Properties predicted by machine learning (not first-principles results):

monoclinic Ca2HfOF6 (Cc, monoclinic)
functional: ML-r²SCAN
gap slope with pressure: 35 meV/GPa